Estimates, from a fitted model

AgAs₃CdS₆    ML-estimated fundamental band gap    2.30 eV
Ga₀.₉₄La₀.₀₆N (gallium lanthanum nitride)    ML-estimated fundamental band gap    3.23 eV
K₂Al₃CuAs₆ (potassium aluminum copper arsenide)    ML-estimated fundamental band gap    1.30 eV
RbTa₃(BiO₃)₄    ML-estimated fundamental band gap    2.82 eV
SrZnS₂ (strontium zinc sulfide) (Pnma)    ML-estimated fundamental band gap    3.45 eV
Nd2PtO4    ML-estimated fundamental band gap    1.20 eV
Cs₂KLaBr₆ (cesium potassium lanthanum bromide)    ML-estimated fundamental band gap    5.48 eV
Ni₀.₂Zn₀.₈V₂O₅.₈₅N₀.₁    ML-estimated fundamental band gap    1.80 eV